Estimated by a model fitted to DFT

film of cubic TiW (100) [bcc (100)] on cubic SrZrO3 (100)
functional: estimated r2SCAN+rVV10
remark: this method failed a lab check: work of separation
work per unit area to separate the interface into two free surfaces: 2.12 J m⁻²

film of tetragonal Ga2Te5 (100) on cubic Li3Sb (111)
functional: estimated r2SCAN+rVV10
work per unit area to separate the interface into two free surfaces: 0.54 J m⁻²

film of tetragonal Mo2N (001) on monoclinic ZrTe3 (001)
functional: estimated r2SCAN+rVV10
work per unit area to separate the interface into two free surfaces: 1.55 J m⁻²

film of orthorhombic CaTi2O4 (021) on cubic LaZn (110)
functional: estimated r2SCAN+rVV10
work per unit area to separate the interface into two free surfaces: 2.73 J m⁻²

P63/mmc Co(10-10) on I4/mmm Bi2O2Te(103)
functional: estimated r2SCAN+rVV10
remark: this method failed a lab check: work of separation
work per unit area to separate the interface into two free surfaces: 1.84 J m⁻²

film of tetragonal Zr2Si (001) on cubic Na (110)
functional: estimated r2SCAN+rVV10
work per unit area to separate the interface into two free surfaces: 1.25 J m⁻²

film of tetragonal MnPt (101) on tetragonal Ca4Sb2O (001)
functional: estimated r2SCAN+rVV10
remark: this method failed a lab check: work of separation
work per unit area to separate the interface into two free surfaces: 1.34 J m⁻²

Imm2 Cu2SnTe3(010) on I4/mcm Ta5Si3(110)
functional: estimated r2SCAN+rVV10
work per unit area to separate the interface into two free surfaces: 2.58 J m⁻²